Surrogate-model predictions

[ML-HSE06] monoclinic ZrO2 in No. 14, Se–Cl defect pair (SeO–ClO): binding energy Eb for Cl_{O}^0 + Se_{O}^0 → (Cl_{O}-Se_{O})^0 (energy released on pairing) = 0.41 eV
[surrogate r2SCAN] GaAs in F-43m, Zr migration by the interstitial mechanism, zinc-blende, charge 0: migration barrier = 1.72 eV
[ML-estimated HSE06] MgO in No. 225, Cr–F defect pair (Cr_{i}–F_{O}) (remark: shallow levels aren't counted): (2+/+) CTL above the VBM = 4.3 eV
[surrogate HSE06] bixbyite In2O3 in Ia-3, F on O's site next to Mn on In's site: binding energy Eb for neutral pair from neutral constituents (energy released on pairing) = 0.12 eV
[ML-predicted HSE06] zinc blende SiGe, H–Sr defect pair (H_{i}–Sr_{Si}), an ordered alloy: binding energy Eb for Fermi energy at the valence band edge (energy released on pairing) = 0.89 eV
[estimated HSE06] beta-Ga2O3 in No. 12, H–C defect pair (H_{i}–C_{i}) (remark: shallow levels aren't counted): (2+/+) CTL above the VBM = 2.47 eV
[ML-r2SCAN] LaAlO3 in No. 167, W_{i} diffusion, rhombohedral, +3 charge state: migration barrier = 2.13 eV
[estimated HSE06] LiTaO3 in No. 161, Al_{i} diffusion, rhombohedral, +1 charge state: migration barrier = 1.54 eV
[ML-predicted HSE06] zinc blende GaSb in No. 216, Si–Re defect pair (SiSb–ReGa): binding energy Eb for neutral pair from neutral constituents (energy released on pairing) = 0.64 eV
[ML-predicted r2SCAN] CdTe in F-43m, Ru migration by the interstitial mechanism, zinc-blende, charge +2: migration barrier = 0.96 eV
[ML-HSE06] alpha-quartz SiO2 in P3221, B on Si's site next to Hf on Si's site: binding energy Eb for Fermi energy at the valence band edge (energy released on pairing) = 0.59 eV
[ML-HSE06] h-BN in No. 194, W–Ta defect pair (WB–TaB): binding energy Eb for Fermi energy at the conduction band edge (energy released on pairing) = 1.34 eV
[ML-predicted HSE06] o-HfO2 in No. 29, Nb–Cd defect pair (NbHf–CdHf): binding energy Eb for Cd_{Hf}^0 + Nb_{Hf}^+ → (Cd_{Hf}-Nb_{Hf})^+ (energy released on pairing) = 0.33 eV
[ML-estimated r2SCAN] Mo in No. 229, Va_{Mo}-mediated Lu_{Mo} diffusion, bcc: migration barrier = 1.65 eV
[ML-HSE06] diamond cubic Si in No. 227, defect pair of interstitial vanadium and substitutional As: binding energy Eb for As_{Si}^+ + vanadium_{i}^0 + e⁻ → (As_{Si}-vanadium_{i})^0 (energy released on pairing) = 0.49 eV
[ML-HSE06] InGaZnO4 in No. 10, Si–Fe defect pair (SiGa–FeZn), an ordered alloy: binding energy Eb for Fermi energy at the valence band edge (energy released on pairing) = -0.31 eV
[surrogate r2SCAN] ZnTe in No. 216, H_{i} diffusion, zinc-blende, +1 charge state: migration barrier = 0.48 eV
[ML-predicted r2SCAN] TiSi2 in No. 70, Va_{Si}-mediated Pt_{Si} diffusion, C54: migration barrier = 1.36 eV
[ML-predicted HSE06] rutile GeO2 in P42/mnm, Cd on Ge's site next to Sb on Ge's site (remark: shallow levels aren't counted): (+/0) CTL above the VBM = 0.47 eV
[ML-HSE06] β-Si3N4 in No. 176, Ge–Ca defect pair (GeSi–CaSi) (remark: shallow levels aren't counted): donor ionization energy (+/0) = 5.4 eV
[surrogate HSE06] diamond-cubic Ge in Fd-3m, Cl on Ge's site next to interstitial F: binding energy Eb for Cl_{Ge}^+ + F_{i}^- → (Cl_{Ge}-F_{i})^0 (energy released on pairing) = 1.15 eV
[ML-estimated HSE06] alpha-Al2O3, N–B defect pair (N_{i}–B_{Al}) (remark: shallow levels aren't counted): acceptor ionization energy (0/-) = 3.62 eV
[surrogate HSE06] 4H-SiC, Sr–As defect pair (SrC–AsSi) (remark: shallow levels aren't counted): (+/0) CTL above the VBM = 1.42 eV
[ML-HSE06] HfZrO4 in No. 7, Na–Ca defect pair (NaZr–CaZr), an ordered alloy: binding energy Eb for Ca_{Zr}^2- + Na_{Zr}^3- → (Ca_{Zr}-Na_{Zr})^5- (energy released on pairing) = -0.83 eV
[ML-estimated HSE06] zinc blende AlAs in No. 216, vacancy–Nb defect pair (VAs–NbAl): binding energy Eb for neutral pair from neutral constituents (energy released on pairing) = 1.51 eV
[estimated HSE06] BAs in No. 216, Cr_{i} diffusion, zinc-blende, +2 charge state: migration barrier = 2.06 eV
[ML-r2SCAN] InP in No. 216, Au_{i} diffusion, zinc-blende, +1 charge state: migration barrier = 0.65 eV
[ML-estimated HSE06] zinc blende GaP, vacancy–P defect pair (VGa–PGa) (remark: shallow levels aren't counted): (-/2-) CTL above the VBM = 1.84 eV
[ML-predicted HSE06] 2H-MoS2 in P63/mmc, Nb on Mo's site next to interstitial vanadium (V, which isn't a vacancy) (remark: shallow levels aren't counted): donor ionization energy (+/0) = 0.21 eV
[estimated HSE06] rutile TiO2 in P42/mnm, vacancy of Ti next to interstitial Co (remark: shallow levels aren't counted): (-/2-) CTL above the VBM = 1.43 eV
[estimated HSE06] HfSiO4 in No. 141, P–Ga defect pair (PSi–GaSi): binding energy Eb for Ga_{Si}^- + P_{Si}^3- → (Ga_{Si}-P_{Si})^4- (energy released on pairing) = -0.67 eV
[ML-estimated HSE06] cubic Y2O3, Zn–P defect pair (ZnY–PY) (remark: shallow levels aren't counted): (+/-) CTL above the VBM = 3.95 eV